crystal	symmetry	case	method	isotopically pure lattice thermal conductivity [W/(m K)]
AgAsSe2	R-3	at 300 K	ML-r2SCAN+rVV10	0.51
barium calcium indium oxide Ba$_2$CaIn$_2$O$_6$	I4/mmm	temperature: 300 K	ML-r2SCAN	2.43